A fitted model's guesses for materials that may not exist:

[ML-r2SCAN+rVV10] BrHPaS (R3m, No. 160): R at λ = 650 nm = 15.9 %